Crystal & Space group & Theory & Δn at 589 nm \\
\hline
Br₃GeIn & Cmcm, orthorhombic & ML-r²SCAN+rVV10 shifted to the HSE06 gap & 0.14 \\
I₄Rb₂Sr & C2/c, monoclinic & ML-r²SCAN+rVV10 shifted to the HSE06 gap & 0.010 \\